Estimates, from a fitted model

# ML-estimated band gap [eV]
Lu2Ta2Ag14Te15 = 0.62
IrZnBa3O6 = 0.82
Co3BiB7H2O16 = 3.33
CuIn2KSe4 = 1.41
BaYb2Co0.96Fe0.04O5 = 2.90
MgAgAs0.9P0.1 = 0.55
Ag2RbTeS6 = 2.05
Tb0.08Y1.92O3 = 5.66
Ag2Eu3Ge2O8 = 2.36
MgSmGaO4 = 5.11
Au3LiSe4Ti = 1.14
Mg0.99Be0.01Dy2Se4 = 2.46
ZrLiAsO5 (Pna21) = 5.06
Cs2WO2.92Cl3.08 = 3.96
Fe3B6.8Cr0.2O14H = 3.40
FeS0.95Li0.05 = 0.70